# ML estimates for real and hypothetical materials (not calculations)

## ScCoW3O12 (R-3)
ML-HSE results
predicted bandgap energy: 4.48 eV

## BePtO3 (R-3c, rhombohedral)
ML-HSE results
predicted bandgap energy: 2.76 eV

## CsIrF4 (Ima2)
ML-HSE results
predicted bandgap energy: 3.33 eV

## Tl2HgCl (Cmcm, orthorhombic)
ML-HSE results
predicted bandgap energy: 0.00 eV

## Li9Ce3AlF24 (R3)
ML-HSE results
predicted bandgap energy: 4.42 eV

## Zr2Pt9Zn (P4/mmm)
ML-HSE results
predicted bandgap energy: 0.00 eV

## Ca3P2 (Ia-3, cubic)
ML-HSE results
predicted bandgap energy: 2.38 eV

## Ca2GaGeAs (P2_1/m, monoclinic)
ML-HSE results
predicted bandgap energy: 0.19 eV

## CoTi(PO4)2 (P1, triclinic)
ML-HSE results
predicted bandgap energy: 2.78 eV

## Rb2PuCl5 (Pnma, orthorhombic)
ML-HSE results
predicted bandgap energy: 3.49 eV

## RbTlPdCl4 (Pmmm)
ML-HSE results
predicted bandgap energy: 2.77 eV

## Mn2ZnSb (I-4m2)
ML-HSE results
predicted bandgap energy: 0.00 eV

## TlK2Cl6 (C2/c, monoclinic)
ML-HSE results
predicted bandgap energy: 1.66 eV

## Ir3B (R-3c, rhombohedral)
ML-HSE results
predicted bandgap energy: 0.00 eV

## K3InCr2S6 (C2/m, monoclinic)
ML-HSE results
predicted bandgap energy: 2.84 eV

## Zr2Zn4Te7S3 (Pmn2_1, orthorhombic)
ML-HSE results
predicted bandgap energy: 0.77 eV

## Ca3Mg3TlIn2Si3SbAs2 (P31m, trigonal)
ML-HSE results
predicted bandgap energy: 0.59 eV

## Cs2TlSb3O12 (C2/m, monoclinic)
ML-HSE results
predicted bandgap energy: 2.26 eV

## Y4InSSe2 (P2/m)
ML-HSE results
predicted bandgap energy: 0.00 eV

## KNaPdTe2 (Cmc2_1, orthorhombic)
ML-HSE results
predicted bandgap energy: 1.14 eV

## Cs2Rb3Na2Ag8V5O20 (C2)
ML-HSE results
predicted bandgap energy: 3.12 eV

## Sr3Bi2B2O3 (R32, rhombohedral)
ML-HSE results
predicted bandgap energy: 2.05 eV

## CaBiO2Cl (Cmcm, orthorhombic)
ML-HSE06+D3 results
predicted bandgap energy: 4.45 eV

## Cs2NbO3F (Pnma, orthorhombic)
ML-HSE results
predicted bandgap energy: 5.64 eV